Surrogate-model predictions

[ML-predicted HSE06] InGaZnO4 (P2/m), Al_Zn substitution paired with Lu replacing a Zn atom, an ordered alloy: binding energy (positive if they attract) (Fermi level at the conduction band's bottom) = -0.25 eV
[ML-estimated HSE06] wurtzite AlN, substitutional La on the Al site paired with the Si_Al substitutional defect at nearest-neighbour distance: binding energy (positive if they attract) (La_Al(+1) + Si_Al(+1) → La_Al–Si_Al(+2)) = -0.14 eV
[estimated HSE06] wurtzite GaN, Ta_Ga substitutional defect and an extra F atom between lattice sites side by side: binding energy (positive if they attract) (Fermi level at the conduction band's bottom) = 0.77 eV
[estimated HSE06] diamond, La substituting for C and Ge occupying one C site on neighbouring sites: equilibrium binding energy at mid-gap = 0.26 eV
[ML-predicted r2SCAN] ZrN (Fm-3m), substitutional Ag on the Zr sublattice diffusing with a Zr vacancy, rock-salt: activation energy for migration = 3.4 eV
[ML-r2SCAN] Al2O3 (C2/m), I on O moving with a neighbouring V_O in charge state -1, θ-phase: rate-limiting migration barrier = 4.63 eV
[surrogate HSE06] bulk hexagonal BN, Be on B's site next to Cd on B's site: neutral binding energy = 1.47 eV
[surrogate HSE06] monoclinic ZrO2, first-neighbour pair formed by a single W atom replacing Zr and substitutional Be on the Zr site (remark: shallow levels aren't counted): position of the 0/-1 level above the VBM = 3.47 eV
[estimated HSE06] monoclinic HfO2, In_Hf substitution paired with a K atom at an interstitial site (remark: shallow levels aren't counted): energy of the 0/-2 transition below the conduction band bottom = 0.14 eV
[ML-estimated hybrid DFT (HSE06)] sinoite (Si2N2O), defect pair of an interstitial vanadium atom and substitutional tin on the silicon site (remark: shallow levels aren't counted): (+2/+1) defect level above the top of the valence band = 1.85 eV
[estimated HSE06] diamond cubic Si (Fd-3m), single Li interstitial adjacent to Bi occupying one Si site (remark: shallow levels aren't counted): ε(+1/0) referenced to the valence band edge = 0.94 eV
[ML-predicted HSE06] α-quartz SiO2, one Ca atom in place of a host Si atom adjacent to S occupying one O site: complex binding energy, Ca_Si(-1) + S_O(0) → Ca_Si–S_O(-1) = 2.18 eV